Within ML-r²SCAN, Ti₃Zr₂Fe in No. 65 is found to have a bulk modulus of 107 GPa.

MnZn₂Co₉ in No. 13 was studied in ML-r²SCAN, where its bulk modulus equals 176 GPa.

Within ML-r2SCAN+rVV10, KCa₄Hg₂TlC₁₆ in No. 164 is found to have a bulk modulus of 95 GPa.

InH₁₀C₄NCl₄ in No. 4 was studied in ML-r2SCAN+rVV10, where its bulk modulus equals 13.4 GPa.

Ba2LaF6 in Immm was studied in ML-r²SCAN, where its bulk modulus equals 67 GPa.

Hf₂InW₂C₆N in No. 47 was studied in ML-r2SCAN+rVV10, where its bulk modulus equals 239 GPa.

Within ML-r²SCAN, Hf₄TaC₅ in No. 87 is found to have a bulk modulus of 269 GPa.

Ta4GeC2 in Cmcm was studied in ML-r²SCAN, where its bulk modulus equals 257 GPa.

CaRhAs in No. 109 was studied in ML-r²SCAN, where its bulk modulus equals 95 GPa.

Within ML-PBEsol, Nb2PdIn in Fm-3m is found to have a bulk modulus of 172 GPa.

Within ML-r2SCAN+rVV10, NaCuAl₂Te₄ in No. 1 is found to have a bulk modulus of 35.3 GPa.

Within ML-r²SCAN, F₂Pt₃AgGe₄ in No. 115 is found to have a bulk modulus of 113 GPa.

Within ML-PBEsol, Sr₃Ti₃Cr₂Ir₆O₂₆ in No. 15 is found to have a bulk modulus of 147 GPa.

Within ML-r2SCAN+rVV10, Li7Mg5 in C2/m is found to have a bulk modulus of 23.1 GPa.

Within ML-r2SCAN+rVV10, Sn2Ge7Si6 in Pc is found to have a bulk modulus of 76 GPa.

CrNi₄Ge₃ in No. 123 was studied in ML-r²SCAN, where its bulk modulus equals 164 GPa.

LaZrTi₂N₄ in No. 10 was studied in ML-r²SCAN, where its bulk modulus equals 220 GPa.

Within ML-r²SCAN, Ca₄Hf₂Bi₂O₁₁ in No. 52 is found to have a bulk modulus of 90 GPa.

Within ML-r²SCAN, CoFe₆InO₁₂ in No. 148 is found to have a bulk modulus of 207 GPa.

Within ML-r²SCAN, ScSb in No. 225 is found to have a bulk modulus of 71 GPa.

Mg4TaGaPb2O12 in P-1 was studied in ML-r²SCAN, where its bulk modulus equals 152 GPa.

Ti₄ZrBi₄ in No. 87 was studied in ML-PBEsol, where its bulk modulus equals 64 GPa.

Within ML-r²SCAN, WHo2OsC2 in Pccm is found to have a bulk modulus of 177 GPa.

Within ML-r²SCAN, Ce₂ZrTi₃O₁₂ in No. 130 is found to have a bulk modulus of 187 GPa.